1. tetragonal Ce₂PbRh₂ (space group P4/n, no. 85): ML-r2SCAN+rVV10 magnetic moment per atom 0.012 μB per atom
2. monoclinic BeIn₂S₄ (space group P2₁/c, no. 14): ML-r²SCAN magnetic moment per atom 0.000 μB per atom